{"formula": "RuTc2W", "sg": "Cmcm", "case": "neutral tungsten vacancy defect (Vac_{W})", "xc": "ML-r2SCAN meta-GGA", "change of the net moment by a vacancy [μB]": -0.001}
{"formula": "CrGeY", "sg": "Pnma", "case": "neutral chromium vacancy defect (Vac_{Cr})", "xc": "ML-r2SCAN meta-GGA", "change of the net moment by a vacancy [μB]": 3.358}
{"formula": "AsInRh2", "sg": "P21/c", "case": "neutral indium vacancy defect (Vac_{In})", "xc": "ML-r2SCAN meta-GGA", "change of the net moment by a vacancy [μB]": 0.002}
{"formula": "As3BV", "sg": "P312", "case": "neutral vanadium vacancy defect (Va_{V})", "xc": "ML-r2SCAN meta-GGA", "change of the net moment by a vacancy [μB]": -0.001}
{"formula": "Ca2CoScPO3", "sg": "P4/nmm", "case": "neutral O vacancy", "xc": "ML-r2SCAN meta-GGA", "change of the net moment by a vacancy [μB]": 0.026}
{"formula": "BF3", "sg": "Pnma", "case": "neutral fluorine vacancy defect (Vac_{F})", "xc": "ML-r2SCAN meta-GGA", "change of the net moment by a vacancy [μB]": 0.948}
{"formula": "AlAsO4", "sg": "I41/amd", "case": "neutral oxygen vacancy defect (Vac_{O})", "xc": "ML-r2SCAN meta-GGA", "change of the net moment by a vacancy [μB]": 0.001}
{"formula": "Bi2O12W3", "sg": "C2/c", "case": "neutral oxygen vacancy defect (Vac_{O})", "xc": "ML-HSE06 hybrid DFT", "change of the net moment by a vacancy [μB]": 0.002}
{"formula": "AgAl17Be6O32", "sg": "P-4m2", "case": "neutral oxygen vacancy defect (Vac_{O})", "xc": "ML-r2SCAN meta-GGA", "change of the net moment by a vacancy [μB]": -0.004}
{"formula": "Mn5Pd10In4Ga", "sg": "R-3m", "case": "neutral In vacancy", "xc": "ML-r2SCAN meta-GGA", "change of the net moment by a vacancy [μB]": 0.459}
{"formula": "Ta3CoC2", "sg": "P63/mmc", "case": "neutral Co vacancy", "xc": "ML-r2SCAN meta-GGA", "change of the net moment by a vacancy [μB]": 0.598}
{"formula": "ISb5Sr8", "sg": "I-4", "case": "neutral strontium vacancy defect (Vac_{Sr})", "xc": "ML-r2SCAN+rVV10", "change of the net moment by a vacancy [μB]": 0.010}
{"formula": "TlY3Se2", "sg": "Immm", "case": "neutral Se vacancy", "xc": "ML-r2SCAN+rVV10", "change of the net moment by a vacancy [μB]": 0.002}
{"formula": "Ge3Sc9Se4Te2", "sg": "Fddd", "case": "neutral selenium vacancy defect (Vac_{Se})", "xc": "ML-r2SCAN meta-GGA", "change of the net moment by a vacancy [μB]": 0.005}
{"formula": "C7H9CoNO7", "sg": "P-1", "case": "neutral oxygen vacancy defect (Vac_{O})", "xc": "ML-r2SCAN meta-GGA", "change of the net moment by a vacancy [μB]": 0.007}
{"formula": "BiCd2PO6", "sg": "Cmc21", "case": "neutral O vacancy", "xc": "ML-r2SCAN meta-GGA", "change of the net moment by a vacancy [μB]": 0.002}